Estimates, from a fitted model

Columns: ML-estimated work function φ [eV]; ML-estimated bulk modulus [GPa]; ML-estimated room-temperature thermal conductivity [W m⁻¹ K⁻¹]
Y0.99Gd0.01: 3.15 41.2 12.9
ZrS1.13Se0.87: 5.31 37.1 6.5
CTeI<sub>7</sub>: 4.81 9.3 0.69
Ti<sub>3</sub>AgICl<sub>12</sub>: 5.61 12.4 0.59
Ir3Cd2O8: 5.07 185 6.2
SnAs<sub>2</sub>S<sub>6</sub>: 5.13 18.9 2.24
YAl6: 4.29 77 39.3
Ge<sub>2</sub>Sb<sub>2</sub>S: 4.75 35.7 2.12
Pd<sub>2</sub>Ge (palladium germanide): 4.72 158 28.2
ZrGe (zirconium germanide): 3.88 130 16.2
RbAs<sub>2</sub>Ru<sub>2</sub>: 1.54 45.0 11.0
Y<sub>0.52</sub>Ca<sub>0.48</sub>C<sub>6</sub> (yttrium calcium carbide): 4.57 131 38.3
Cu<sub>3</sub>Ti<sub>4</sub> intermetallic: 4.24 127 20.8
Pd<sub>0.1</sub>Ga<sub>0.9</sub> intermetallic: 4.26 75 37.1
Cu<sub>2</sub>GeH<sub>4</sub>CS<sub>3</sub>N: 5.02 27.6 1.42
Ga<sub>0.04</sub>Fe<sub>2.81</sub>O<sub>4</sub> (gallium iron oxide): 5.11 208 9.7
CsMo<sub>2</sub>As<sub>2</sub> (cesium molybdenum arsenide): 1.55 41.0 6.0
SnNiTe<sub>2</sub> (tin nickel telluride): 4.78 49.4 12.3
Y2Se3: 4.27 55 2.59
AlSnAgS<sub>4</sub> (aluminum tin silver sulfide): 5.55 37.2 0.82
La<sub>0.54</sub>Sr<sub>0.46</sub>B<sub>6</sub> (lanthanum strontium boride): 2.62 171 42.7
CsAs<sub>2</sub>P<sub>2</sub>: 3.14 13.9 1.40
AlInN<sub>2</sub> (aluminum indium nitride): 4.77 168 27.5
SrAs<sub>4</sub> (strontium arsenide): 4.09 32.0 1.09
AsSi2: 4.73 55 25.9
Ge<sub>2</sub>MgY<sub>2</sub>: 3.63 76 13.3
Fe<sub>0.874</sub>Ni<sub>0.046</sub>In<sub>2</sub>Te<sub>4</sub> (iron nickel indium telluride): 4.89 29.4 1.49
LiMn2S0.08O3.92: 5.79 115 3.46
La<sub>0.21</sub>Hf<sub>0.79</sub>B<sub>6</sub> (lanthanum hafnium boride): 3.92 202 44.8
BiTeF: 5.20 35.5 1.08
BaPdSF: 4.00 66 3.82
ZnAl<sub>4</sub>As<sub>4</sub>Se (space group R3m, rhombohedral): 4.91 71 13.0